A fitted model's guesses for materials that may not exist.

Calculations on monoclinic Zr₂V₂Pd₃ [C2/m] with ML-r2SCAN yield an ωp of 2.29 eV.
Calculations on hexagonal CaAuGa [P6̄m2] with ML-r2SCAN yield an ωp of 5.77 eV.
With ML-r2SCAN, we obtain for orthorhombic ScPd₄Al [Cmmm] an ωp of 4.89 eV.
Calculations on trigonal Mn₆C₂PS₃ [P3m1] with ML-r2SCAN yield an ωp of 1.43 eV.
With ML-r2SCAN, we obtain for orthorhombic Ac₃LaCo₈Ir₄ [Pnma] an ωp of 1.94 eV.
With ML-r2SCAN, we obtain for orthorhombic Hf₃AgS [Pnma] an ωp of 2.64 eV.
With ML-r2SCAN, we obtain for tetragonal LaYAs [I4/mmm] an ωp of 2.94 eV.
Calculations on tetragonal Ra₂SrCu₂MoO₈ [P4/mmm] with ML-r²SCAN+U yield an ωp of 1.65 eV.
With ML-r2SCAN, we obtain for Ti5Cu2Rh2Ni [P4/mbm] an ωp of 2.57 eV.
With ML-r²SCAN+rVV10, we obtain for trigonal TaV₂Se₄Te₂ [P3m1] an ωp of 1.23 eV.
With ML-r2SCAN, we obtain for tetragonal Lu₅Co₄Pt [P4/mmm] an ωp of 3.50 eV.
With ML-r2SCAN, we obtain for hexagonal Ac₃HfB₂Pd₈ [P6₃/mmc] an ωp of 2.86 eV.